Learned estimates of DFT results for materials that may not exist (not calculations):

ML-r2SCAN+rVV10 predicts that GaY6Sb2 [P-62m, No. 189] has a largest principal plasma frequency of 2.44 eV.
ML-r2SCAN+rVV10 gives Sn5Te7 [P-3m1, No. 164] an E_coh of 3.13 eV atom⁻¹.
ML-DFT-r2SCAN predicts that AgEuF4 [R3m, No. 160] has a bulk modulus −V(∂P/∂V) of 85 GPa.
ML-DFT-r2SCAN predicts that the (110) surface of HfRu2Ge [Fm-3m, No. 225] has an estimated forbidden gap width at the crystal surface of 0.00 eV.
ML-r2SCAN+U predicts that Ni3Li4Ge3Sb2O16 [Cm, No. 8] has an energy by which FM order is favored over the best competing order of -5 meV per magnetic atom.
ML-DFT-r2SCAN gives SnBe2GeAs4 [I-4, No. 82] an integrated molar absorption coefficient of the strongest IR band of 543 km/mol.
ML-DFT-r2SCAN predicts that La3Al3Re3GePd12 [Pbam] has a magnetic moment per atom of 0.000 Bohr magnetons per atom.
ML-DFT-r2SCAN gives V3SnN [Cmcm] a mean sound speed of 3.42 km/s.